A fitted model's guesses for materials that may not exist:

With ML-HSE06+SOC, we obtain for ZnTe/In0.3125Al0.0625Ga0.625As, pseudomorphic on InP(001) (remark: this method failed a lab check) a valence band discontinuity ΔEv (positive if higher in ZnTe) of 0.0 eV.

Calculations on GaCoGe [P4mm] with ML-r2SCAN meta-GGA yield a heat of formation of -0.1 eV/atom.

With ML-r2SCAN+rVV10, we obtain for Hf5Si3(10-10) deposited on TiTe2(0001) (remark: this method failed a lab check) an interfacial work of separation of 2.0 J m⁻².

Calculations on Cu3Sn(100) deposited on NdPt2(111) with ML-r2SCAN+rVV10 (remark: this method failed a lab check) yield an interfacial work of separation of 2.8 J m⁻².

With ML-r2SCAN+rVV10, we obtain for the Zn(0001)–single-layer InSe interface an unrelaxed interfacial cleavage energy of 0.3 J m⁻².

Calculations on Ir2V4Hf12Ba2O39 [P1] with ML-r2SCAN meta-GGA yield a clamped-ion dielectric permittivity ε(∞) of 5.2.

With ML-r2SCAN meta-GGA, we obtain for Al3W in contact with ZrO2 (remark: a learned potential made the glass; this method failed a lab check) an eWF of 3.7 eV.

With ML-r2SCAN meta-GGA, we obtain for ordered ZnTe0.8Se0.2 [Imm2] an electronic contribution to the dielectric constant from r2SCAN of 7.5.